Task: estimate the ML-r²SCAN+rVV10 result for KLa2SnSbAsS2 (R3m).
Answer: shear modulus of elasticity 21.6 GPa

Task: estimate the ML-r2SCAN result for Ag2Sc2TiS6 (P-31m) (at 300 K).
Answer: kL (no isotope scattering) 1.04 W m⁻¹ K⁻¹